| formula | symmetry | system | theory | result |
|---|---|---|---|---|
| Ba4ZrP4 | #137 | (110) surface plane | an ML model of the study of adsorption in HSE06+D4 (starting from r2SCAN's structures) | fluorine adsorption energy E_ads at the HSE06-D4 level -1.29 eV |
| Ta2Ti3AlCu4Pt14 | P4mm | (112) surface | ML-RPBE | RPBE-calculated oxygen adsorption energy ΔE_O* -0.82 eV |